These calculated values have been blurred a little, so none is exact

Compound  Space group  Case  Method  Remark  Result
w-AlN  -  single Ge atom replacing Al with a vacancy on the N sublattice as its nearest neighbour  approximate HSE06  -  charge-conserving binding energy for Ge_Al(+1) + v_N(+2) → Ge_Al–v_N(+3) -1.02 eV
Hf0.5Zr0.5O2 in hafnia's polar orthorhombic form, with Hf and Zr in alternate (001) planes  -  nearest-neighbor pair of tungsten at a hafnium site and substitutional aluminum on the hafnium sublattice  approximate HSE06  -  complex binding energy, Al_Hf(-1) + W_Hf(0) → Al_Hf–W_Hf(-1) -0.17 eV
SnO2  P42/mnm  interstitial nickel diffusion, rutile, charge +2, unpaired electrons: 2  approximate r2SCAN  By the program's test, r2SCAN's top is a crossing of two electronic states, and not a smooth saddle  diffusion barrier (along [0 0 1]) 1.06 eV
2H-MoS2  P63/mmc  Re on Mo's site next to Se on S's site  approximate HSE06  the donor level of Re_Mo is probably too deep  binding energy evaluated at the conduction band's bottom 0.03 eV
InGaZnO4  P2/m  complex of tin on the gallium site and a vacant gallium site, an ordered alloy  approximate HSE06  the host may rearrange around v_Ga(0); v_Ga can rearrange into a lower defect  binding energy with pair and constituents neutral 1.77 eV
beta-Ga2O3  -  complex of In in place of one Ga atom and interstitial H  approximate HSE06  -  binding energy for E_F pinned at the host's own trapped hole's level -0.16 eV
HfO2  Pca21  complex of nitrogen on the oxygen site and silicon at a hafnium site  approximate HSE06  -  +1/-1 level relative to the VBM 2.6 eV
4H-SiC  -  Si_C-V_C complex  approximate HSE06  Si_C–v_C can rearrange into a lower defect  transition level above valence band (+1/0) 1.11 eV
α-quartz SiO2  -  Mg_Si substitutional defect immediately neighbouring C at a site normally held by O  approximate HSE06  C_O–Mg_Si(-3) may not be converged; C_O–Mg_Si(-4) may not be converged  transition level above valence band (-3/-4) 7.22 eV
α-Ge  -  substitutional Bi on the Ge site adjacent to one O atom in an interstitial position  approximate HSE06  -  reaction energy gain for Bi_Ge(+1) + O_i(0) → Bi_Ge–O_i(+1) -0.24 eV
cubic Y2O3  Ia-3  Ge_Y-O_i pair  approximate HSE06  -  E_C − ε(+2/+1) 5.18 eV
CuAu-I ordered InGaAs2  P-4m2  nearest-neighbor pair of an In vacancy and Te replacing an As atom, an ordered alloy  approximate HSE06  -  transition level above valence band (-1/-2) 0.87 eV
HfSiO4  I41/amd  nearest-neighbour pair of the V_Hf defect and a single P atom replacing Si  approximate HSE06  the host may rearrange around P_Si–v_Hf(+2); the host may rearrange around P_Si–v_Hf(+1); P_Si–v_Hf can rearrange into a lower defect  depth of the +2/+1 level below the CBM 5.86 eV
hexagonal GaN  -  H at an interstitial site as a nearest neighbour of substitutional As on the N site  approximate HSE06  -  charge-neutral pair binding energy 0.02 eV
bixbyite In2O3  Ia-3  1NN complex of Mg substituting for In with the O monovacancy  approximate HSE06  -  fixed-charge binding energy (q = +1) 0.9 eV
AlAs  F-43m  vanadium migration by the interstitial mechanism, zinc-blende, charge 0, unpaired electrons: 5  approximate r2SCAN  -  3D migration barrier 1 eV
hexagonal La2O3  P-3m1  N-on-O substitution as a nearest neighbour of Si occupying one La site  approximate HSE06  N_O–Si_La(+6) may not be converged; the host may rearrange around N_O(+5); N_O(+5) may not be converged  binding energy (positive if they attract) (N_O(+5) + Si_La(+1) → N_O–Si_La(+6)) 0.85 eV
bulk 2H-WSe2  -  nearest-neighbour pair of a vacancy on the Se sublattice and a vacancy left by a missing Se atom  approximate HSE06  at or just beyond a band edge in HSE06  -1/-2 level, VBM-referenced 1.09 eV
SrTiO3  I4/mcm  sodium migration by the interstitial mechanism, tetragonal, charge +1  approximate HSE06  -  diffusion barrier (in all three dimensions) 0.53 eV
ZrSiO4  I41/amd  Ni migration by the interstitial mechanism, zircon-type, charge +2, unpaired electrons: 2  approximate r2SCAN  -  diffusion barrier (along [0 0 1]) 0.94 eV
ZB GaAs  -  B_Ga-Ga_As pair  approximate HSE06  B_Ga–Ga_As can rearrange into a lower defect  +1/0 charge-state transition energy above the VBM -0.03 eV
β-Si3N4  P63/m  B on Si's site next to Ge on Si's site  approximate HSE06  some electrons of B_Si–Ge_Si(-3) may be the host's own  binding energy with the Fermi level at the conduction band's bottom -0.65 eV
quartz-type GeO2  -  N_O-Y_Ge pair  approximate HSE06  N_O–Y_Ge can rearrange into a lower defect; the host may rearrange around N_O–Y_Ge(+1); the host may rearrange around N_O–Y_Ge(+2)  +2/+1 thermodynamic level (from VBM) 1.71 eV
silicon  -  P_Si-H_i complex  approximate HSE06  -  defect-pair binding energy for P_Si(+1) + H_i(+1) → P_Si–H_i(+2) -0.45 eV
α-Al2O3  -  first-neighbour pair formed by C occupying one O site and Cl substituting for O  approximate HSE06  C_O–Cl_O(-1) has rearranged away from the named sites  energy gain upon C_O(-2) + Cl_O(+1) → C_O–Cl_O(-1) 2.45 eV
Y3Al5O12  Ia-3d  Ni_int, q = 0, garnet  approximate HSE06  -  kinetic barrier to long-range diffusion (in all three dimensions) 0.93 eV
zinc-blende CdTe  -  Co in interstitial configuration with charge +2, unpaired electrons: 3  approximate r2SCAN  -  kinetic barrier to long-range diffusion (in all three dimensions) 0.74 eV
zinc-blende InP  F-43m  single In vacancy immediately neighbouring S on the P sublattice  approximate HSE06  S_P–v_In can rearrange into a lower defect; v_In can rearrange into a lower defect  charge-conserving binding energy for S_P(+1) + v_In(-2) → S_P–v_In(-1) 1.35 eV
YOF  R-3m  Be migration by the vacancy mechanism, rhombohedral, on Y's site, paired with a vacancy of Y, charge -4  approximate r2SCAN  The guest and the vacancy have formal charges of one sign, so they may repel, and be kept together only by the definition; The lowest form's or the saddle's largest moves, in the smaller cell and then in HSE06, add up to over 0.8 Å, so HSE06's value is less sure  long-range migration barrier (within the (0 0 1) plane) 2.64 eV
rhombohedral LaAlO3  -  Mg atom occupying an Al site paired with a V_Al vacancy  approximate HSE06  the host may rearrange around Mg_Al–v_Al(0)  transition level above valence band (0/-2) 1.3 eV
TaC  -  O interstitial, rock-salt  approximate r2SCAN  -  migration enthalpy (in all three dimensions) 0.86 eV
ZnS  F-43m  Ta migration by the interstitial mechanism, zinc-blende, charge +4, unpaired electrons: 1  approximate HSE06  In r2SCAN a form with the displaced host atom further from the guest, or the host further rearranged, lies up to 0.2 eV below the lowest compact form  migration energy (in all three dimensions) 0.73 eV